| compound | symmetry | functional | remark | result |
|---|---|---|---|---|
| RbNaZnTe₂ | C2/c, no. 15 | ML-r²SCAN+rVV10 | - | hole mass 1.0 mₑ |
| TaFe/amorphous HfO₂ interface | - | ML-DFT (r2SCAN) | a learned potential made the glass | unrelaxed interfacial separation energy per unit area 3.3 J m⁻² |